| Crystal | Space group | Theory | Result |
|---|---|---|---|
| GaAg6Au6 | #129 | ML-r²SCAN | plasma frequency 6.8 eV |
| Pt2Au2Te | #164 | ML-r²SCAN | plasma frequency 5.4 eV |
| Sr5Ag2In | #140 | ML-r²SCAN | plasma frequency 2.1 eV |
| TiW2O7 | #55 | ML-r2SCAN+U | plasma frequency 2.4 eV |
| La4Zn4Ag2Sb8Ir6Pd3 | P-4m2 | ML-r²SCAN | plasma frequency 3.3 eV |
| LaMgRh | Pnma | ML-r²SCAN | plasma frequency 3.1 eV |
| Ag3ZnO2 | #164 | ML-r²SCAN | plasma frequency 2.9 eV |
| Ca9Ga9Ag3Pd13Pt | #115 | ML-r²SCAN | plasma frequency 3.9 eV |
| Sc6NiSn2 | #189 | ML-r²SCAN | plasma frequency 2.7 eV |
| V5Zn2Sn2C4 | #148 | ML-r²SCAN | plasma frequency 3.0 eV |
| NiPdCuZn | #119 | ML-r²SCAN | plasma frequency 5.7 eV |
| Sr2Ni2Zn | Immm | ML-r²SCAN | plasma frequency 4.0 eV |
| FeCo5Ge3 | #193 | ML-r²SCAN | plasma frequency 2.6 eV |
| Ba2HgN | Pnma | ML-r2SCAN+rVV10 | plasma frequency 1.7 eV |
| FeAl6Si2 | P-62m | ML-r²SCAN | plasma frequency 4.2 eV |
| V4Pt5Au | P4/mmm | ML-r²SCAN | plasma frequency 4.0 eV |
| CeIr2B | P6222 | ML-r²SCAN | plasma frequency 1.7 eV |
| HoCuB | P63/mmc | ML-r²SCAN | plasma frequency 5.1 eV |
| Ca3Cu4Pd3Rh8 | #166 | ML-r²SCAN | plasma frequency 3.4 eV |
| V6Fe5Ni | #71 | ML-r²SCAN | plasma frequency 4.1 eV |
| RhPt3Au4 | #123 | ML-r²SCAN | plasma frequency 5.6 eV |
| In3Ga8Sn3 | Pmm2 | ML-r²SCAN | plasma frequency 6.8 eV |
| B7SnC2 | #123 | ML-r²SCAN | plasma frequency 4.2 eV |
| ScFe4Ga8 | I4/mmm | ML-r²SCAN | plasma frequency 3.8 eV |
| Pd5CoSb2 | #140 | ML-r²SCAN | plasma frequency 3.2 eV |
| Zr5Sc2Ti3 | #63 | ML-r²SCAN | plasma frequency 2.2 eV |
| GaCr3Te8 | #166 | ML-r2SCAN+rVV10 | plasma frequency 2.8 eV |
| BaIr2SnSb | P21/m | ML-r²SCAN | plasma frequency 3.4 eV |
| Ta2Zn3Si2Se4 | #65 | ML-r²SCAN | plasma frequency 2.1 eV |
| Cr4Pd5Ca4 | #160 | ML-r²SCAN | plasma frequency 2.1 eV |
| Y4Nb2Al2GaCo2 | R3m | an ML model of the bands' velocities (r2SCAN, with PBEsol's spin-orbit correction) | plasma energy in r2SCAN 2.0 eV |
| DyGaSb2 | #20 | ML-r2SCAN+rVV10 | plasma frequency 3.7 eV |